Surrogate-model predictions

Compound, Symmetry, System, Functional, Remark, Result
β-Si3N4, -, 1NN complex of Si on the N sublattice with the Fe_i defect, ML-estimated HSE06, -, charge-conserving binding energy for Si_N(+1) + Fe_i(+2) → Si_N–Fe_i(+3) 0.24 eV
HfO2, P21/c, "Al interstitial [+1], monoclinic", ML-predicted r2SCAN, -, kinetic barrier to long-range diffusion 2.67 eV
2H-MoS2, -, complex of a single Zr atom replacing Mo and the F_i defect at nearest-neighbour separation, ML-predicted HSE06, shallow levels aren't counted, transition level for -2/-3 relative to the VBM 0.54 eV
fcc Rh, -, diffusing F interstitials, estimated r2SCAN, -, energy barrier for diffusion (excluding formation) 0.81 eV
zinc-blende GaP, -, F_P bound to a nearest-neighbour P vacancy in the +3 charge state, surrogate r2SCAN, -, migration barrier 2.61 eV
4H-SiC, P63mc, Ti_Si-Mn_i pair, surrogate HSE06, shallow levels aren't counted, transition level above valence band (+3/+2) 0.14 eV
wurtzite GaN, -, "interstitial Ni atom, q = +1", ML-predicted r2SCAN, -, rate-limiting migration barrier 0.82 eV
germanium, -, Si on the Ge sublattice in the first coordination shell of the In-on-Ge substitution, ML-predicted HSE06, -, energy gain upon In_Ge(-1) + Si_Ge(0) → In_Ge–Si_Ge(-1) 0 eV
Si2N2O, Cmc21, antimony replacing a silicon atom beside potassium at a silicon site, ML-estimated HSE06, shallow levels aren't counted, ε(-1/-2) referenced to the valence band edge 2.66 eV
"Hf0.5Zr0.5O2 in hafnia's polar orthorhombic form, with Hf and Zr in alternate (001) planes", -, Lu_Hf-V_Zr pair, estimated HSE06, shallow levels aren't counted, transition level above valence band (0/-1) 1.04 eV
InGaZnO4, P2/m, "Li at a site normally held by Zn paired with the Hf-on-Ga substitution at nearest-neighbour distance, an ordered alloy", surrogate HSE06, -, neutral binding energy 2.91 eV
ZnTe, F-43m, "interstitial Ti atom carrying total charge 0, zinc-blende", ML-estimated HSE06, -, hopping barrier for long-range diffusion 1.2 eV
ZnSe, -, "mobile interstitial Ti carrying total charge +2, zinc-blende", ML-predicted r2SCAN, -, energy barrier for diffusion (excluding formation) 1.2 eV
β-Ga2O3, -, P occupying one Ga site directly beside a single Ag atom replacing Ga, ML-predicted HSE06, -, binding energy (positive if they attract) (Ag_Ga(-1) + P_Ga(+2) → Ag_Ga–P_Ga(+1)) 1.28 eV
rock-salt MgO, -, one Cl atom in an interstitial position with a single As atom replacing O as its nearest neighbour, estimated HSE06, shallow levels aren't counted, -1/-2 thermodynamic level (from VBM) 4.86 eV
cubic GaSb, -, complex of an As_Ga substitution and substitutional Hf on the Ga sublattice, ML-estimated HSE06, shallow levels aren't counted, +2/+1 charge-state transition energy above the VBM 0.1 eV
ZrO2, -, "Mn_int carrying total charge +3, tetragonal", ML-estimated r2SCAN, -, hopping barrier for long-range diffusion 1.95 eV
NiSi, Pnma, "B_Ni with a neighbouring V_Ni, orthorhombic", ML-predicted r2SCAN, -, migration barrier 1.91 eV
hexagonal La2O3, -, B on La's site next to S on O's site, estimated HSE06, shallow levels aren't counted, ε(+6/+4) − E_V 1.19 eV
bixbyite Y2O3, -, Te on O's site next to interstitial C, estimated HSE06, shallow levels aren't counted, thermodynamic charge transition level (0/-1) from the valence band 3.82 eV
Sc2O3, Ia-3, "Br(O) diffusing via V(O) in the +1 charge state, bixbyite", ML-predicted HSE06, -, migration barrier 3.04 eV
θ-Al2O3, C2/m, Al interstitial in the first coordination shell of Nb substituting for Al, ML-predicted HSE06, shallow levels aren't counted, 0/-1 transition level relative to the CBM (downward) 0.27 eV
AlN, P63mc, "interstitial Sb atom [+5], wurtzite", ML-estimated r2SCAN, -, migration barrier 3.27 eV
SnO2, P42/mnm, "Pd interstitial carrying total charge +1, rutile", ML-HSE06, -, long-range migration barrier 0.33 eV
zinc-blende GaAs, -, Sn atom occupying a Ga site next to an O interstitial, ML-predicted HSE06, -, binding energy evaluated at the valence band's top 0 eV
quartz (SiO2), P3221, N_O-V_Si pair, ML-HSE06, shallow levels aren't counted, 0/-1 level below the conduction band minimum 4.01 eV
α-quartz GeO2, P3121, first-neighbour pair formed by a single Co interstitial and one Ca atom in place of a host Ge atom, surrogate HSE06, -, neutral complex dissociation energy 6.15 eV
Y3Al5O12, -, "interstitial Ru atoms carrying total charge +4, garnet", surrogate r2SCAN, -, rate-limiting migration barrier 1.48 eV
zinc-blende SiGe, -, "Fe_i-O_i complex, an ordered alloy", ML-HSE06, shallow levels aren't counted, ε(+1/0) above the valence band maximum 0.52 eV
HfSiO4, I41/amd, Sc on Hf's site next to Ta on Hf's site, ML-estimated HSE06, shallow levels aren't counted, (0/-1) level measured from the valence band maximum 5.16 eV
rhombohedral YOF, -, N_i^-1, surrogate r2SCAN, -, long-range migration barrier 1.77 eV
wurtzite BeO, P63mc, complex of In at a Be site and a La_Be substitution, estimated HSE06, shallow levels aren't counted, ε(-1/-2) above the valence band maximum 8.46 eV